A fitted model's guesses for known or invented materials (not simulated directly).

Crystal	Symmetry	Case	Method	Remark	Result
SnGa₄Rh₅	P4/mmm	-	ML-DFT (r2SCAN)	-	predicted band gap Eg 0.00 eV
cubic magnesium ditelluride (100)/trigonal calcium metaantimonate (101̄2) interface	-	-	ML-r2SCAN+rVV10	this method failed a lab check	work of interfacial separation 0.95 J m-2
Sb₂P₄Pd₃O₁₈	C2/c	-	ML-DFT (r2SCAN)	-	ε∞ (r2SCAN) 3.99
Cu₁₅Tl₃TaClO₁₄	P1̄	-	ML-r2SCAN+U	-	bulk modulus B 35.2 GPa
Ba₃As₁₄	P2₁/c	selenium atom occupying an arsenic lattice site	ML-hybrid DFT (HSE06)	further charges may be stable	acceptor ionization energy (0/-1) 1.35 eV
SiO₂–In₂O₃–WO₃ glass (81.9 mol% SiO₂, 6.4 mol% In₂O₃, 11.7 mol% WO₃)	-	-	ML-DFT (r2SCAN)	a learned potential made the glass	DC dielectric constant 5.14
film of scandium dihydride on CdZnTe₂(001)	-	-	ML-r2SCAN with HSE06 band edges	this method failed a lab check	electron barrier height 0.41 eV
interface of In₀.₈₁₂₅Al₀.₁₈₇₅As with In₀.₂₅Al₀.₇₅As₀.₂₅Sb₀.₇₅, strained to InAs (001)	-	-	ML-HSE06 + spin-orbit coupling	this method failed a lab check	valence band step from In₀.₂₅Al₀.₇₅As₀.₂₅Sb₀.₇₅ to In₀.₈₁₂₅Al₀.₁₈₇₅As -0.28 eV
RbCs₂Te₃ (0 0 1) surface	C2/m	-	ML-DFT (r2SCAN)	-	ionization potential 3.27 eV
PdTcF6	R-3	-	ML-DFT (r2SCAN)	-	hole effective mass 6.6 mₑ
PaCe₂O₆	Cm	-	ML-DFT (r2SCAN)	-	predicted band gap Eg 0.00 eV
AuRbI₆	P1̄	-	ML-r2SCAN+rVV10	-	electron effective mass m* 0.74 mₑ
bilayer NiNb	-	-	ML-r2SCAN+rVV10	this method failed a lab check	interlayer separation energy 0.387 J m-2
Hf₂Li₂H₅	Imma	-	ML-r2SCANh	-	E_form -0.47 eV/atom
AlGaO₃	Pna2₁	tin atom occupying a gallium lattice site	ML-r2SCAN with HSE06 band edges	further charges may be stable	(+1/0) level relative to the valence band maximum 4.79 eV
ordered Sc₂Te₁.₅Se₁.₅	P6₃	-	ML-DFT (r2SCAN)	-	modulus of elasticity in shear 25.8 GPa
Zn	P6₃/mmc	single copper impurity atom	ML-DFT (r2SCAN)	-	impurity solution energy relative to its pure element 0.15 eV
Hf7ZrO16	P-1	Ni on Zr's site	ML-DD-RSH-CAM	further charges may be stable	acceptor ionization energy (0/-1) 1.67 eV
amorphous Si64Al36 oxynitride with 35% N	-	-	ML-r2SCAN+rVV10	a learned potential made the glass	E_form -2.30 eV/atom
InP	F4̄3m	In_P + P_In antisite pair, charge: 0	ML-DFT (r2SCAN)	-	close anti-site pair energy 3.70 eV
AgBa₄KGe₇Sb₂O₂₄	P4₂	-	ML-DFT (r2SCAN)	-	E_form -2.11 eV/atom
monolayer WSi₂N₄ supported on zinc(0001)	-	-	ML-r2SCAN+rVV10	-	Wad (unrelaxed) 0.38 J m-2
ReVTi₂ (2 1 1) surface	Fm3̄m	-	ML-DFT (r2SCAN)	-	vacuum work function 3.79 eV
HfCa₂O₄ (0 0 1) surface	Pbam	-	ML-r2SCAN+rVV10	-	ionization potential 5.21 eV